formula & symmetry & system & functional & remark & result \\
\hline
N & Fd$\bar{3}$m, No. 227 & C$_{\mathrm{N}}$ defect, in the growth that favours it most & ML-r2SCAN with HSE06 band edges & further charges may be stable & midgap formation energy 2.63 eV \\
ordered CdSe$_{0.25}$S$_{0.75}$ & Pmn2$_{1}$, No. 31 & H$_{\mathrm{i}}$ defect & an ML model of the study of a defect (r2SCAN, against HSE06's band edges) & further charges may be stable & E$_{f}$(defect) at E$_{F}$ = (E$_{V}$ + E$_{C}$)/2 for the most favorable chemical potentials 1.20 eV \\
ordered Cd$_{0.8}$Hg$_{0.2}$O & I$\bar{4}$, No. 82 & S$_{\mathrm{i}}$ defect, in the growth that favours it most & ML-r2SCAN with HSE06 band edges & further charges may be stable & midgap formation energy 0.36 eV \\
Bi2MoO4(TeO3)2 & R3m & Te on Mo's site, in the growth that favours it most & ML-r2SCAN+rVV10 with HSE06 band edges & further charges may be stable & midgap formation energy 0.76 eV \\
Zn$_{2}$P$_{2}$S$_{6}$ & C2/m, No. 12 & Cl$_{\mathrm{S}}$ defect, in the growth that favours it most & ML-r2SCAN+rVV10 with HSE06 band edges & further charges may be stable & midgap formation energy 1.26 eV \\
BiB3O6 & P21/c & N on O's site, in the growth that favours it most & ML-r2SCAN with HSE06 band edges & further charges may be stable & midgap formation energy 2.13 eV \\
KNi$_{2}$GaO$_{6}$ & P$\bar{3}$1m, No. 162 & Co$_{\mathrm{Ni}}$ defect & an ML model of the study of a defect (r2SCAN, against HSE06's band edges) & further charges may be stable & E$_{f}$(defect) at E$_{F}$ = (E$_{V}$ + E$_{C}$)/2 for the most favorable chemical potentials 0.60 eV \\
Ag2CdSiTeSe3 & Cm & interstitial H & an ML model of the study of a defect (r2SCAN+rVV10, against HSE06's band edges) & further charges may be stable & E$_{f}$(defect) at E$_{F}$ = (E$_{V}$ + E$_{C}$)/2 for the most favorable chemical potentials 1.51 eV \\
Mg$_{2}$ZnSe$_{2}$S & Cmc2$_{1}$, No. 36 & v$_{\mathrm{Se}}$ defect, in the growth that favours it most & ML-r2SCAN with HSE06 band edges & further charges may be stable & midgap formation energy 2.25 eV \\
MgZn2S3 & Cmc21 & interstitial Mg, in the growth that favours it most & ML-r2SCAN with HSE06 band edges & further charges may be stable & midgap formation energy 1.73 eV \\
ZnGeAsP & Cc, No. 9 & Al$_{\mathrm{Zn}}$ defect, in the growth that favours it most & ML-r2SCAN with HSE06 band edges & further charges may be stable & midgap formation energy 0.58 eV \\
AgAlS$_{2}$ & I$\bar{4}$2d, No. 122 & Si$_{\mathrm{Al}}$ defect, in the growth that favours it most & ML-r2SCAN with HSE06 band edges & further charges may be stable & midgap formation energy 0.51 eV \\